Estimates for ideal, clean interfaces

* hexagonal ZrB2(0001) on a rhombohedral KSmS2(0001) substrate: ML-predicted r²SCAN+rVV10 (remark: this method failed a lab check: work of separation) work of separation W_sep 0.59 J/m2